Estimates, from a fitted model

Columns: ML-estimated band-gap energy [electron volts]; ML-estimated modulus of compression [GPa]; ML-estimated volume per atom [Å³]
Lu(InTe2)3 | 0.9, 27, 34
Sr2TmSbS6 | 1.7, 54, 24
TiAsO4 | 2.8, 78, 12.0
CsNdSiS4 | 3.7, 25, 27
Rh2Se3O3S9 | 1.8, 18, 22
CsRbReH9 | 5.1, 14, 14.5
KPt1.99Zn0.01S3 (No. 166) | 1.6, 36, 23
Li2Ga2GeSe6 | 2.6, 33, 24